non-crystalline YAgAsSe (atomic ratio Y:Ag:As:Se = 26:2:13:59)
functional: ML-r2SCAN meta-GGA
remark: a learned potential made the glass
static relative permittivity: 18.4

non-crystalline La–Si–Ti–O (17 at.% La, 15.6 at.% Si, 3.6 at.% Ti and 63.8 at.% O)
functional: ML-r2SCAN meta-GGA
remark: a learned potential made the glass
static relative permittivity: 15.1